All values below are estimates from a machine-learned model of what the named method would give, not calculations or measurements. Some random noise has been added.

Q: What is the ML-estimated r2SCAN+rVV10 relaxed separation work (lower of the values for leaving the impurity on the film or on the substrate) for the Au(111)-on-Pd-ended PdCoO₂(0001) interface carrying N at 0.57 monolayer coverage (remark: this method has passed no lab check, and failed one on pairs that react)? A: about 1.3 J/m^2.
For the binding energy (positive if they attract) (between neutral defects) of Mn on the Ga site paired with Pd on the Ga site in beta-gallium oxide (C2/m), ML-estimated hybrid DFT (HSE06) yields 0.73 eV.
If you need the binding energy of the complex (positive = bound) for neutral defects for Br on As's site next to C on Ga's site in zinc-blende GaAs (F-43m), ML-estimated hybrid DFT (HSE06) gives 0.9 eV.
We report the ML-estimated DFT (r2SCAN) solute segregation energy (energy with the dopant at its preferred interface site less that with it in the semiconductor) for an interstitial Pd atom at the junction of Hf₄CuSi₄ and Si(110) (remark: an idealized interface) as -2.7 eV.
We report the ML-estimated DFT (r2SCAN) best-site segregation energy (interface minus semiconductor interior) for the C interstitial at the HfGe (FeB type)/Si(111) interface (remark: an idealized interface) as -2.7 eV.
With ML-estimated r2SCAN+rVV10, the film-substrate work of separation (including relaxation, with the impurity remaining on the surface where it is more stable) for an overlayer of V(110) on LaAlO₃(112̄0) with Ti at a coverage of 0.58 ML at the buried interface (remark: this method failed a lab check: a work of adhesion's change between two substrates) is 2.3 J/m^2.
With ML-estimated DFT (r2SCAN), the relaxed work of separation for an overlayer of Ni(001) on Ta-ended ε-TaN-structured TaN(0001) with 4.3e14 P atoms per square centimetre at the buried interface (remark: not checked against measurements) is 5.00 J/m^2.
The ML-estimated DFT (r2SCAN) number for the relaxed work of separation (cost per unit area of detaching the film, with the impurity on the more favourable face) of the Ti(0001)/SnO₂(110) interface after the addition of 2.3 atoms of O per square nanometre (remark: not checked against measurements) is 6.2 J/m^2.
For a system consisting of the RuAl(110)/β-silicon nitride-structured Si₃N₄(101̄0) stack with an amount of Al equivalent to 0.56 ML between the layers (remark: this method failed its lab check), the ML-estimated r2SCAN+rVV10 separation energy per unit area (after relaxation, impurity kept on the side that minimizes the energy) is about 2.4 J/m^2.
The ML-estimated DFT (r2SCAN) result for the segregation energy (final minus initial energy as the dopant leaves the semiconductor interior for the best interface site) of the NiSi₂/Ge(110) interface with an extra H atom between lattice sites (remark: an idealized interface) is -1.3 eV.
For Be on the Si sublattice at the interface that Si(111) forms with PdSn (remark: an idealized interface), the ML-estimated DFT (r2SCAN) bulk-to-interface segregation energy is -1.8 eV.
The predicted dopant segregation energy (positive if the dopant prefers the semiconductor interior to every interface site) for the Cr_i defect at the interface between Er₃Si₅ and Si(110) (remark: an idealized interface), using ML-estimated DFT (r2SCAN), is about -1.98 eV.
Based on ML-estimated hybrid DFT (HSE06), the pairing energy (neutral defects, > 0 is attractive) for a Br_Si-Co_i pair in silicon is estimated at 1.6 eV.
Density functional theory with ML-estimated DFT (r2SCAN) puts the relaxed adhesion energy (work per area to split the interface, minimized over which surface keeps the impurity) for a layer of TiN(001) on a substrate of tungsten carbide-structured TaN(101̄0) with 9.5 O atoms per square nanometre sandwiched between them (remark: not checked against measurements) at 0.06 J/m^2.
Density functional theory with ML-estimated DFT (r2SCAN) puts the energy of segregation (dopant at the optimal interface site minus dopant in the semiconductor) for a single H interstitial at an interface site in the NiZn/Si(100) stack (remark: an idealized interface) at about -1.23 eV.
Question: For a vacancy whose nearest neighbours include one Al and two Mg in Ge (remark: all defects neutral), what is the total binding energy in ML-estimated hybrid DFT (HSE06)? Answer: 2.56 eV.
Checked the ML-estimated hybrid DFT (HSE06) binding energy for neutral defects (positive if bound) for the Zr interstitial adjacent to the Co interstitial in anatase titanium(IV) oxide (I41/amd, no. 141) and got 0.35 eV.
ML-estimated DFT (r2SCAN) | V₃B₂ (relaxed from COD 1510850) on Si(111) with the Na_i defect at the interface (remark: an idealized interface) | dopant segregation energy | about -1.84 eV
